crystal  symmetry  functional  bulk modulus B0 [GPa]
BaY2S3  P-3m1  ML-r²SCAN  76
Ti13Tl3Te33  P4/mmm, no. 123  ML-r2SCAN+rVV10  33.6